Properties predicted by machine learning for possibly hypothetical materials (not first-principles results).

Calculations on amorphous Zr0.94La0.06OxNy (N/(N+O) = 0.44) with ML-r2SCAN with HSE06's shift (remark: a learned potential made the glass; this method failed a lab check) yield a predicted E_Tauc of 3.1 eV.

Calculations on amorphous Hf80Sr10W10 oxide with ML-r2SCAN with HSE06's shift (remark: a learned potential made the glass; this method failed a lab check) yield a predicted E_Tauc of 4.4 eV.

With ML-r2SCAN with HSE06's shift, we obtain for amorphous Zr0.71Pb0.29O1.71 (remark: a learned potential made the glass; this method failed a lab check) a predicted E_Tauc of 3.7 eV.

With ML-r2SCAN with HSE06's shift, we obtain for amorphous B0.72Ge0.28O1.64 (remark: a learned potential made the glass; this method failed a lab check) a predicted E_Tauc of 6.3 eV.

Calculations on amorphous Ta0.67Ga0.21Sr0.12O2.11 with ML-r2SCAN with HSE06's shift (remark: a learned potential made the glass; this method failed a lab check) yield a predicted E_Tauc of 4.8 eV.

With ML-r2SCAN with HSE06's shift, we obtain for amorphous As28Se49Te23 (remark: a learned potential made the glass; this method failed a lab check) a predicted E_Tauc of 1.1 eV.

Calculations on amorphous Hf66Zn34 oxide with ML-r2SCAN with HSE06's shift (remark: a learned potential made the glass; this method failed a lab check) yield a predicted E_Tauc of 4.9 eV.

Calculations on amorphous As46Se44Sn10 with ML-r2SCAN with HSE06's shift (remark: a learned potential made the glass; this method failed a lab check) yield a predicted E_Tauc of 1.1 eV.